All results below come from a machine-learned surrogate that estimates what the named method would give; none is a calculation or measurement. Some random noise has been added.

With the surrogate r2SCAN functional, the segregation energy (minimum dopant energy over interface sites minus its energy within the semiconductor) for the Zn-on-Ge substitution at the boundary between Ge(001) and a film of Li (remark: an idealized interface) works out to -1.2 eV.
The surrogate r2SCAN functional places the impurity-modified work of separation for Cu(001) on V-ended 211 MAX-type V2AlC(0001) with 1.2e15 S atoms per square centimetre between them (remark: not checked against measurements) at about 1.07 J/m².
Here the neutral-state binding energy for Ta occupying one Si site and B at an interstitial site on neighbouring sites in SiGe, ordered as zinc blende (the real alloy is random) is given by surrogate HSE06 as about 1.9 eV.
Checked the surrogate HSE06 binding energy (drop in energy from two distant neutral defects to one neutral pair) for the 1NN complex of the Se_O substitutional defect with the vanadium interstitial in La2O3 and got 0.26 eV.
In surrogate r2SCAN, the interfacial segregation energy (energy at the preferred interface site, taking the semiconductor interior as zero) associated with an interface between ZrSi (FeB type) and Si(110) containing Be at a site normally held by Si (remark: an idealized interface) is -2.22 eV.
For reference, the surrogate HSE06 interstitial-to-cluster binding energy for an interstitial F atom trapped by the vacancy-centred Sb2V cluster in silicon (remark: all defects neutral) is 2.47 eV.
When the B_i defect at the interface of Ti2Pd3 (relaxed from COD 1522188) on Si(001) (remark: an idealized interface) is treated with surrogate r2SCAN, the dopant segregation energy is -3.5 eV.
The capture energy (drop in energy on adding one neutral interstitial to the neutral cluster) that surrogate HSE06 assigns to silicon containing one B atom in an interstitial position attached to a complex of one vacancy and two Se on adjoining lattice sites is 3.39 eV.
In surrogate HSE06, the binding energy (neutral pair relative to its separate neutral parts, positive if bound) associated with a defect pair in monolayer MoTe2 with an extra Zn atom on the monolayer next to an adsorbed Sc atom is 1.65 eV.
The surrogate HSE06 number for the interstitial trapping energy of one C atom in an interstitial position trapped by a vacancy decorated with three Ge on adjacent substitutional sites in silicon (remark: all defects neutral) is 5.38 eV.
For the Ti(0001)/VSi-ended V3Si(001) (A15 structure) interface after the addition of 3.7e14 F atoms per square centimetre (remark: not checked against measurements), surrogate r2SCAN gives the relaxed separation work as 2.7 J/m².
The entry for the nearest-neighbour configuration of an extra Cr atom on the monolayer and the Bi-on-W substitution in monolayer WSe2 (remark: all defects neutral) records the surrogate HSE06 pairwise binding energy as 2.2 eV.
Q: What is the surrogate HSE06 defect-defect binding energy for interstitial B as a nearest neighbour of Ru substituting for Zn in ZnS (F-43m) (remark: all defects neutral)? A: about 3.5 eV.
Based on surrogate HSE06, the defect-pair binding energy (all species neutral, positive for attraction) for a single Br atom replacing Te next to In at a site normally held by Zn in zinc-blende ZnTe is estimated at 0.13 eV.
